KPdHgF6 (No. 1)
functional: ML-r2SCAN
electron effective mass along the c axis: 2.9 m_0

La8In12Cu7 (C2/m)
functional: ML-r2SCAN
elastic tensor component C66: 39.6 GPa

Ca2OsH6 (No. 225)
functional: ML-r2SCAN
frequency ω of the strongest infrared-active mode: 1769 cm-1

Sc2LaVGe2 (No. 115)
functional: ML-r2SCAN
heat of formation with spin-orbit effects included: -0.69 eV per atom

TaVSbTe6 (No. 163)
functional: ML-r2SCAN+rVV10
density: 7.05 g/cm3

Sr3Au4In4 (No. 71)
functional: ML-r2SCAN
ε_2 at 3 eV excluding the intraband (Drude) term: 9.4

Ca2Ni2Ge2N (C2/m)
functional: ML-r2SCAN
Debye characteristic temperature: 366 K

amorphous Si49Ge43Mg8 oxide
functional: ML-r2SCAN with HSE06's shift
remark: a learned potential made the glass; this method failed a lab check
index of refraction (n) for 633 nm light: 1.555